Estimates, from a fitted model

# ML-estimated enthalpy of formation from the elements [eV per atom]; ML-estimated average volume per atom [Å³]; ML-estimated coefficient of thermal conductivity [W/(m K)]; ML-estimated hardness H [GPa]; ML-estimated Debye temperature [kelvins]
NdSe2 -1.8, 24.4, 3.15, 2.35, 251
YBa3 (Fm-3m, #225) 0.05, 52.7, 4.22, 0.454, 119
CaHfCl6 -2.4, 28.8, 1.60, 1.07, 183
Ba3H6N4 -0.66, 14.10, 2.41, 2.86, 266
Eu9Ga4 -0.47, 33.0, 1.09, 1.06, 163
Li2YSi4N7 -1.4, 10.58, 5.4, 14.9, 767
Cu2SiO4 -1.8, 10.56, 5.4, 7.4, 479
LaMn11 -0.04, 14.54, 3.36, 6.1, 377
MgSF4 -2.7, 13.72, 2.27, 2.50, 363
Zn3GeWO8 -2.0, 11.97, 2.12, 6.1, 382
MnH4NO4 (I4_1/a, #88) -0.9, 9.45, 1.44, 0.81, 326
La5Bi3 -1.0, 33.5, 2.39, 2.01, 173
GaAg2 -0.05, 16.64, 68, 2.31, 241
Ho2Rh2Sn -0.9, 20.5, 18.2, 4.93, 233
Sm3Se4Br -2.1, 26.0, 1.03, 2.21, 226
Mn3Al4 -0.26, 14.18, 9.7, 6.3, 509
Sc0.8Zr0.2H1.96 (I4/mmm, #139) -0.68, 9.20, 30.2, 5.9, 626
Sc0.56Zr0.44F3.1 -4.0, 16.98, 5.6, 4.11, 396
Pm-3n Nb2.1Ge1.9 -0.49, 16.53, 12.7, 8.6, 432
La7O12 (R-3, #148) -3.7, 16.57, 4.34, 5.4, 358
LiTcO4 -1.7, 13.33, 2.77, 2.35, 304
Co0.27Mn0.73Cr2O4 -2.3, 10.59, 6.9, 11.8, 559
SrCe0.9Y0.1O2.975 -3.5, 15.60, 3.13, 6.8, 406
Fe8NiAl13 -0.33, 13.20, 8.2, 6.8, 574
PtFe2Si -0.37, 12.70, 20.8, 5.8, 328
Co2Sn9 -0.09, 22.2, 21.9, 2.39, 250
Li3WNO3 -2.0, 11.97, 3.08, 3.74, 385
BiS0.2Te0.8I -0.29, 35.8, 0.53, 0.78, 127
Hg2Br -0.34, 29.1, 0.63, 0.360, 98.6
Si2Ag 0.09, 18.11, 10.7, 5.1, 350
Sr0.82Ba0.18Al2Si2O8 (P2_1/c, #14) -3.4, 13.63, 2.24, 7.3, 518
TiIr2Sn -0.63, 15.55, 8.2, 7.9, 279